Estimated by a model fitted to DFT

Q: What does ML-HSE06 give for a pair made of Al incorporated on the Zr sublattice and Cu incorporated on the Zr sublattice in monoclinic zirconium oxide?
A: The Eb (positive = bound) for Al_Zr^{×} + Cu_Zr^{×} -> (Al_Zr-Cu_Zr)^{×} is 1.32 eV.

Q: What does ML-predicted HSE06 give for a pair made of F incorporated on the C sublattice and Sn incorporated on the C sublattice in 4H-carborundum?
A: The Eb (positive = bound) for n-type limit, EF = Ec is 1.87 eV.

Task: estimate the ML-predicted HSE06 result for interstitial H next to interstitial Ni in wurtzite GaN in P63mc.
Answer: Eb (positive = bound) for p-type limit, EF = Ev -0.9 eV

Task: estimate the estimated HSE06 result for a pair made of a Be interstitial and a Li interstitial in corundum (aluminium oxide) (remark: shallow levels aren't counted).
Answer: (+1/-1) level relative to the valence band maximum 7.5 eV

Q: What does ML-estimated r2SCAN give for Cd hopping between interstitial positions in ordered zinc-blende Si0.5Ge0.5 in F-43m (charge state +2)?
A: The migration barrier is 0.58 eV.

Q: What does ML-predicted HSE06 give for a pair made of Se incorporated on the As sublattice and Ti incorporated on the B sublattice in cubic boron monoarsenide (remark: shallow levels aren't counted)?
A: The (+1/0) level relative to the valence band maximum is 1.49 eV.

Q: What does ML-HSE06 give for O on P's site next to Ta on Ga's site in zinc-blende GaP in F-43m?
A: The Eb (positive = bound) for O_P^{×} + Ta_Ga^{×} -> (O_P-Ta_Ga)^{×} is 1.1 eV.

Q: What does estimated HSE06 give for a pair made of In incorporated on the Y sublattice and a H interstitial in cubic yttrium(III) oxide in Ia-3?
A: The Eb (positive = bound) for In_Y^{×} + H_i^{•} -> (In_Y-H_i)^{•} is 0.2 eV.

Q: What does estimated HSE06 give for diffusion of Be-site Y via Be vacancies in wurtzite beryllium monoxide in P63mc (charge state -1)?
A: The migration barrier is 2.48 eV.

Task: estimate the estimated HSE06 result for a pair made of Lu incorporated on the Zr sublattice and Zn incorporated on the Zr sublattice in ordered Hf0.5Zr0.5O2 in Pc (ordered alloy phase) (remark: shallow levels aren't counted).
Answer: (+1/0) level relative to the valence band maximum 0.66 eV

Q: What does ML-estimated HSE06 give for a pair made of I incorporated on the Te sublattice and a H interstitial in zinc-blende cadmium(II) telluride in F-43m?
A: The Eb (positive = bound) for p-type limit, EF = Ev is -0.21 eV.

Task: estimate the ML-estimated HSE06 result for a pair made of C incorporated on the Mo sublattice and Mg incorporated on the Mo sublattice in molybdenite (molybdenum(IV) sulfide) in P63/mmc.
Answer: Eb (positive = bound) for C_Mo′ + Mg_Mo′′ -> (C_Mo-Mg_Mo)′′′ 0.32 eV

Q: What does ML-predicted HSE06 give for Mo on In's site next to S on O's site in bixbyite In2O3 in Ia-3?
A: The Eb (positive = bound) for EF = Ev + Eg/2 is -0.42 eV.

Task: estimate the ML-estimated HSE06 result for In on Al's site next to a vacancy of Al in wurtzite AlN in P63mc (remark: shallow levels aren't counted).
Answer: donor ionization energy (+1/0) 4.66 eV

Q: What does ML-HSE06 give for a pair made of Cl incorporated on the O sublattice and Si incorporated on the Sn sublattice in rutile tin(IV) oxide in P42/mnm?
A: The Eb (positive = bound) for neutral defects is 0.57 eV.

Q: What does ML-predicted HSE06 give for a pair made of Sr incorporated on the La sublattice and a Cu interstitial in hexagonal lanthanum(III) oxide in P-3m1?
A: The Eb (positive = bound) for EF = Ev + Eg/2 is 0.28 eV.